tetragonal ordered Mg₀.₅Cd₀.₅Se (space group #115), interstitial selenium (Seᵢ) diffusion, path: the easiest; ML-HSE06 on a learned potential's paths; migration barrier 0.42 eV
CaMn4O9 (space group P4/n), Ca migration by the vacancy mechanism, charge: 2, path: the easiest; ML-HSE06 on a learned potential's paths; migration barrier 3.21 eV
GeBPO5 (space group C2/c), P migration by the vacancy mechanism, charge: 2, path: the easiest; ML-r²SCAN+U on a learned potential's paths; migration barrier 2.09 eV
triclinic Ag₂MoO₄ (space group #2), interstitial oxygen (Oᵢ) diffusion, path: the easiest; ML-r²SCAN+U on a learned potential's paths; migration barrier 0.70 eV
cubic HgSe (space group #216), mercury vacancy diffusion, ion charge: 2, path: the easiest; ML-r²SCAN on a learned potential's paths; migration barrier 0.74 eV
PbFeO3 (space group Pm-3m), O migration by the vacancy mechanism, path: the easiest; ML-r²SCAN on a learned potential's paths; migration barrier 0.72 eV
Zr(SeO3)2 (space group Pa-3), Se migration by the vacancy mechanism, charge: 2, path: the easiest; ML-r²SCAN on a learned potential's paths; migration barrier 1.36 eV
orthorhombic Mg₂CdS₃ (space group #43), magnesium vacancy diffusion, ion charge: 2, path: the easiest; ML-HSE06 on a learned potential's paths; migration barrier 0.84 eV
cubic Si₃Zn₃N (space group #227), zinc vacancy diffusion, path: the easiest; ML-r²SCAN on a learned potential's paths; migration barrier 0.55 eV
tetragonal ordered Ba₀.₆Ca₀.₄O (space group #75), interstitial oxygen (Oᵢ) diffusion, ion charge: 2, path: the easiest; ML-HSE06 on a learned potential's paths; migration barrier 0.83 eV
triclinic GdBi₃O₆ (space group #2), gadolinium vacancy diffusion, ion charge: 3, path: the easiest; ML-HSE06 on a learned potential's paths; migration barrier 2.25 eV
trigonal Pb₃Ga₃Ge₂SbO₁₄ (space group #150), interstitial lead (Pbᵢ) diffusion, ion charge: 2, path: the easiest; ML-HSE06 on a learned potential's paths; migration barrier 0.32 eV
AlZn10Ni7 (space group C2/c), Ni migration by the vacancy mechanism, path: the easiest; ML-r²SCAN on a learned potential's paths; migration barrier 1.25 eV
triclinic Cu₃ZnFe₈O₁₆ (space group #1), copper vacancy diffusion, ion charge: 2, path: the easiest; ML-r²SCAN+U on a learned potential's paths; migration barrier 1.17 eV
Gd2O3 (space group Ia-3), O migration by the vacancy mechanism, charge: -2, path: the easiest; ML-HSE06 on a learned potential's paths; migration barrier 0.89 eV
trigonal SnSb₄Te₇ (space group #164), tellurium vacancy diffusion, ion charge: -2, path: the easiest; ML-HSE06 on a learned potential's paths; migration barrier 1.03 eV
orthorhombic NaCuHf₂Se₅ (space group #63), selenium vacancy diffusion, ion charge: -2, path: the easiest; ML-r²SCAN+rVV10 on a learned potential's paths; migration barrier 1.23 eV
monoclinic Pb₂Pa₂O₇ (space group #9), oxygen vacancy diffusion, ion charge: -2, path: the easiest; ML-HSE06 on a learned potential's paths; migration barrier 0.52 eV
orthorhombic Ba₃SnO (space group #62), barium vacancy diffusion, ion charge: 2, path: the easiest; ML-r²SCAN+rVV10 on a learned potential's paths; migration barrier 0.49 eV
orthorhombic YAlO₃ (space group #62), yttrium vacancy diffusion, ion charge: 3, path: the easiest; ML-r²SCAN on a learned potential's paths; migration barrier 4.15 eV
tetragonal PtO (space group #84), interstitial platinum (Ptᵢ) diffusion, ion charge: 2, path: the easiest; ML-r²SCAN on a learned potential's paths; migration barrier 0.83 eV
defect chalcopyrite ZnIn₂Se₄, zinc vacancy diffusion, ion charge: 2, path: the easiest; ML-HSE06 on a learned potential's paths; migration barrier 1.46 eV
tetragonal Cd₃BeS₄ (space group #121), beryllium vacancy diffusion, ion charge: 2, path: the easiest; ML-r²SCAN on a learned potential's paths; migration barrier 1.87 eV
TiVP4O14 (space group P21/m), P migration by the vacancy mechanism, charge: 2, path: the easiest; ML-r²SCAN on a learned potential's paths; migration barrier 2.02 eV